* Cr<sub>3</sub>PS<sub>2</sub> in C2/m, #12: ML-DFT (r2SCAN) elastic modulus c<sub>33</sub> 157 GPa
* YMg<sub>2</sub>Co<sub>9</sub> in R-3m, #166: ML-DFT (r2SCAN) elastic modulus c<sub>33</sub> 238 GPa
* Ga<sub>4</sub>Ag<sub>5</sub>Zn in P4/mmm, #123: ML-DFT (r2SCAN) elastic modulus c<sub>33</sub> 106 GPa
* MgAuSn(PO<sub>4</sub>)<sub>3</sub> in R3c, #161: ML-r2SCAN+U elastic modulus c<sub>33</sub> 169 GPa
* Y<sub>4</sub>Co<sub>5</sub>Ni<sub>15</sub>Ge<sub>8</sub> in P-31c, #163: ML-DFT (r2SCAN) elastic modulus c<sub>33</sub> 267 GPa
* Mn<sub>2</sub>AgZn<sub>9</sub> in P4/mmm, #123: ML-DFT (r2SCAN) elastic modulus c<sub>33</sub> 132 GPa
* Ta<sub>2</sub>BaC in R-3m, #166: ML-DFT (r2SCAN) elastic modulus c<sub>33</sub> 130 GPa
* ZnSc<sub>4</sub>O<sub>8</sub> in C2/m, #12: ML-r2SCAN+U elastic modulus c<sub>33</sub> 215 GPa
* MgGaAlS<sub>4</sub> in P4/nbm, #125: ML-r2SCAN+rVV10 elastic modulus c<sub>33</sub> 101 GPa
* Pd<sub>4</sub>CuSn in C2/m, #12: ML-DFT (r2SCAN) elastic modulus c<sub>33</sub> 228 GPa
* C14H9CuNO5 in P21: ML-r2SCAN+rVV10 elastic modulus c<sub>33</sub> 31 GPa
* HgIn2CrF8 in P1: ML-r2SCAN+U elastic modulus c<sub>33</sub> 80 GPa
* Co<sub>2</sub>InF<sub>8</sub> in P-1, #2: ML-r2SCAN+rVV10 elastic modulus c<sub>33</sub> 120 GPa
* Ti5CoNiB2N7 in Pm: ML-DFT (r2SCAN) elastic modulus c<sub>33</sub> 502 GPa
* PbV<sub>2</sub>SbO<sub>8</sub> in Cmmm, #65: ML-DFT (r2SCAN) elastic modulus c<sub>33</sub> 418 GPa
* CaIrZn<sub>4</sub> in Pmma, #51: ML-DFT (r2SCAN) elastic modulus c<sub>33</sub> 110 GPa